Machine-learned estimates follow: all values approximate what the named method would give, and none is a calculation or measurement. Some random noise has been added.

Note that the ML-predicted HSE06 pair binding energy for neutral defects (positive if bound) for Ni on Ge's site next to interstitial Co in diamond-cubic Ge (Fd-3m) is 1.4 eV.
The sequential binding energy (energy with which the preformed neutral cluster holds one further neutral interstitial) that ML-predicted HSE06 assigns to the complex formed when the Cl_i defect joins the dopant-decorated vacancy S4V in α-germanium is 2.39 eV.
The entry for the BeGa2V cluster in diamond-cubic Ge (Fd-3m) records the ML-predicted HSE06 full dissociation energy (cost of separating the cluster into a vacancy and individual dopants, all neutral) as 1.9 eV.
Q: What is the ML-predicted HSE06 pair binding energy (energy cost of separating the pair) for neutral defects for an interstitial N atom paired with substitutional Na on the Si site in zinc-blende SiGe (ordered arrangement of the alloy atoms)? A: 1.5 eV.
ML-predicted HSE06 Eb (neutral pair from neutral constituents, isolated defects minus complex) for the hafnium–zinc complex (Hf_{i}–Zn_{i}) in germanium (Ge): 1.3 eV.
Within ML-predicted HSE06, the interstitial detachment energy (cost of moving the added interstitial far from the cluster, all species neutral) for the Ge2V complex in diamond cubic silicon (Fd-3m) with the copper interstitial attached comes to about 4.2 eV.
With the ML-predicted HSE06 functional, the binding energy (positive if they attract) (between neutral defects) for a H$_{i}$-Hf$_{i}$ pair in zincblende Si$_{0.5}$Ge$_{0.5}$ (No. 216, alloy in an ordered configuration) works out to 1.9 eV.
In the ML-predicted HSE06 description of the oxygen–yttrium complex (O_i–Y_Ge) in Ge, the binding energy of the complex (neutral defects, positive means attraction) is about 1.6 eV.
Result for a monovacancy with one C and two Te substituted in its first shell in germanium, ML-predicted HSE06 level, total neutral-cluster binding energy: 5.08 eV.
With ML-predicted HSE06, the binding energy (positive if they attract) (between neutral defects) for the F-B pair (F_{Ge}–B_{i}) in zinc-blende Si0.5Ge0.5 (F-43m, ordered arrangement of the alloy atoms) is 4.02 eV.
We consider the SnN3V complex in diamond-cubic Ge, for which the ML-predicted HSE06 total complex binding energy (summed formation energies of the neutral constituents minus that of the neutral cluster) is about 5.5 eV.
For a nearest-neighbor P_Si–Ag_Ge pair in zinc-blende SiGe (ordered alloy structure), we find the ML-predicted HSE06 binding energy Eb (neutral defects, isolated defects minus complex) to be about 1.45 eV.
Q: What is the ML-predicted HSE06 incremental interstitial binding energy for the vacancy-dopant cluster Se2V in silicon after capturing the Ag_i defect (remark: all defects neutral)? A: 3.4 eV.
Density functional theory with ML-predicted HSE06 puts the Eb (neutral defects, positive if bound) for Nb_i-Ni_i in zinc-blende Si0.5Ge0.5 (long-range-ordered alloy) at 1.0 eV.
ML-predicted HSE06 binding energy (positive if bound) for neutral defects for Cd on Ge's site next to Y on Ge's site in diamond-cubic Ge (Fd-3m): 1.4 eV.
The short answer is that the ML-predicted HSE06 trapping energy (energy released when the neutral cluster binds one more neutral interstitial) for a vacancy decorated with three P on adjacent substitutional sites in diamond cubic Si (Fd-3m) after capturing a single cobalt interstitial is about 3.7 eV.
We consider a F–Mg defect pair (F$_\text{i}$–Mg$_\text{Ge}$) in zincblende Si$_{0.5}$Ge$_{0.5}$ (an ordered alloy), for which the ML-predicted HSE06 E$_{b}$ (positive if bound) for neutral defects is about 2.1 eV.
